# Estimates from a network trained on simulations for real and hypothetical materials

[ML-r2SCAN] orthorhombic Zr3RuSi3 in Pnma: plasma frequency = 2.09 eV
[ML-r2SCAN with HSE06's shift] amorphous Si91Sr9 oxynitride with 39% N (remark: a learned potential made the glass; this method failed a lab check): predicted Tauc gap energy ET = 5.24 eV
[ML-r2SCAN] SrPt2O6 in P-31m: plasma frequency = 0.92 eV
[ML-r2SCAN] V3Ir/InGaAs2(001) interface: interfacial energy = 1.21 J m⁻²
[ML-r2SCAN] monoclinic AuRh(SO4)2(20-1) surface in C2/m, from the bulk band edges: valence band maximum below the vacuum level = 7.07 eV
[ML-r2SCAN] amorphous Fe26B29Co34Hf11 (remark: a learned potential made the glass): mass density (ρ) = 9.06 g/cm3
[ML-r2SCAN] orthorhombic La2Pd3Sb in Pnma: modulus of rigidity (G) = 25.4 GPa
[ML-HSE06] monoclinic ZrAl2As8O21 in C2: predicted energy band gap = 5.27 eV
[ML-r2SCAN with HSE06 band edges] AuGa/AlSb(001) interface (remark: this method failed a lab check): electron barrier height = 1.03 eV
[ML-r2SCAN with HSE06 band edges] Bi2S6O21 in P-1, C on O's site (remark: further charges may be stable): ε(−/0) − Ev = 3.19 eV
[ML-r2SCAN+U+rVV10] triclinic TlH3 in P-1 (remark: without LO-TO splitting): highest-frequency Γ mode without LO–TO splitting = 2592 cm⁻¹
[ML-r2SCAN] monoclinic Mn3AlCrAuS8 in Cc: E_form = -0.90 eV/atom